Machine-learning estimates, not calculations

Calculations on Pm-3m NbO(100) on Fm-3m LaBi(100) with ML-estimated r2SCAN+rVV10 yield a work of separation of 1.58 J/m².
Calculations on I4/mcm Ta5Ge3(101) on Pm-3m LaPd3(111) with ML-estimated r2SCAN+rVV10 yield a work of separation of 2.96 J/m².
Calculations on Fd-3m LiGa(110) on P63/mmc WSe2(0001) with ML-estimated r2SCAN+rVV10 (remark: this method failed a lab check: work of separation) yield a work of separation of 0.38 J/m².
Calculations on rhombohedral CuAlO2 (11-20)/RuSi (100) with ML-estimated r2SCAN+rVV10 yield a work of separation of 1.43 J/m².
With ML-estimated r2SCAN+rVV10, we obtain for Al (100)/Hf3Al3C5 (0001) a work of separation of 2.34 J/m².
With ML-estimated r2SCAN+rVV10, we obtain for Ti3InN (111)/YCuO2 (10-10) (remark: this method failed a lab check: work of separation) a work of separation of 2.24 J/m².
With ML-estimated r2SCAN+rVV10, we obtain for PdSi (011)/MnPd (110) a work of separation of 2.85 J/m².
With ML-estimated r2SCAN+rVV10, we obtain for NbTe2 (20-1)/hexagonal C (0001) a work of separation of 0.33 J/m².
With ML-estimated r2SCAN+rVV10, we obtain for P-3m1 HfTe2(0001) on Fm-3m ScS(100) a work of separation of 0.58 J/m².
With ML-estimated r2SCAN+rVV10, we obtain for Pm-3m LuMg(100) on R-3m CaCN2(01-12) (remark: this method failed a lab check: work of separation) a work of separation of 1.17 J/m².
With ML-estimated r2SCAN+rVV10, we obtain for Ru2B3 (10-12)/BaAg5 (10-10) a work of separation of 2.35 J/m².
Calculations on Sr2Si (001)/NdPO4 (010) with ML-estimated r2SCAN+rVV10 yield a work of separation of 0.91 J/m².